Machine-learning estimates, not calculations

orthorhombic NiGe(011) deposited on tetragonal Nb5Si3(100)
functional: surrogate r2SCAN+rVV10
interface separation energy: 3.44 J/m²

tetragonal Ca2ZnN2(001) deposited on tetragonal Cu2CdSnS4(001)
functional: surrogate r2SCAN+rVV10
interface separation energy: 0.86 J/m²

TaN(11-20) [P-62m] deposited on L12 TmIn3(100)
functional: surrogate r2SCAN+rVV10
interface separation energy: 2.16 J/m²

half-Heusler ZrCoBi(100) deposited on tetragonal K2UO4(001)
functional: surrogate r2SCAN+rVV10
interface separation energy: 0.98 J/m²

ilmenite-type CaSnO3(10-14) deposited on hexagonal WS2(0001)
functional: surrogate r2SCAN+rVV10
interface separation energy: 0.38 J/m²

P42/mnm SnO2(110) on Fm-3m Mg2Si(110)
functional: surrogate r2SCAN+rVV10
interface separation energy: 1.78 J/m²

orthorhombic Ir2Si(001) deposited on rhombohedral MgTiO3(01-12)
functional: surrogate r2SCAN+rVV10
remark: this method failed a lab check: work of separation
interface separation energy: 1.33 J/m²

cubic Ir(110) deposited on hexagonal Zr(10-10)
functional: surrogate r2SCAN+rVV10
interface separation energy: 6.42 J/m²

orthorhombic Ru2Si(010) deposited on cubic SrO(100)
functional: surrogate r2SCAN+rVV10
remark: this method failed a lab check: work of separation
interface separation energy: 0.95 J/m²

Ga(010)/C49-structured TiSi2(111)
functional: surrogate r2SCAN+rVV10
remark: this method has passed no lab check, and failed one on pairs that react
work of interfacial separation per unit area: 1.79 J/m²

cubic YIr2(111) deposited on cubic Pd13Te3(111)
functional: surrogate r2SCAN+rVV10
interface separation energy: 3.81 J/m²

B2 TbZn(110) deposited on orthorhombic K2PtS2(011)
functional: surrogate r2SCAN+rVV10
remark: this method failed a lab check: work of separation
interface separation energy: 0.97 J/m²

cubic Mo3Ge(100) deposited on tetragonal MoB(001)
functional: surrogate r2SCAN+rVV10
interface separation energy: 4.13 J/m²

orthorhombic LaYO3(100) deposited on tetragonal AlInAs2(001) [zincblende (100)]
functional: surrogate r2SCAN+rVV10
interface separation energy: 0.96 J/m²

hexagonal CdS(10-10) deposited on tetragonal Ba2ZnN2(101)
functional: surrogate r2SCAN+rVV10
interface separation energy: 1.2 J/m²

cubic Fe(110) deposited on cubic NbRuSb(110)
functional: surrogate r2SCAN+rVV10
remark: this method failed a lab check: work of separation
interface separation energy: 3.83 J/m²

Pm-3m KMgF3(100) on Pnnm FeP2(101)
functional: surrogate r2SCAN+rVV10
interface separation energy: 0.55 J/m²

C2/m NbAs2(20-1) on P-3m1 MgAl2C2(0001)
functional: surrogate r2SCAN+rVV10
remark: this method failed a lab check: work of separation
interface separation energy: 1.26 J/m²

tetragonal CoSn2(101) deposited on tetragonal BaTiO3(100)
functional: surrogate r2SCAN+rVV10
remark: this method failed a lab check: work of separation
interface separation energy: 0.78 J/m²

rutile-type IrO2(101) deposited on monoclinic MgMoO4(110)
functional: surrogate r2SCAN+rVV10
remark: this method failed a lab check: work of separation
interface separation energy: 1.39 J/m²

Pmmn Cu3Sn(001) on Fm-3m SrF2(110)
functional: surrogate r2SCAN+rVV10
remark: this method failed a lab check: work of separation
interface separation energy: 0.34 J/m²

tetragonal CoPt(100) deposited on hexagonal NiSb(10-11)
functional: surrogate r2SCAN+rVV10
interface separation energy: 3.66 J/m²

I-42d AgInS2(101) on F-43m TiNiSn(110)
functional: surrogate r2SCAN+rVV10
interface separation energy: 1.94 J/m²

rhombohedral Y2C(10-14) deposited on tetragonal Co2B(101)
functional: surrogate r2SCAN+rVV10
interface separation energy: 3.06 J/m²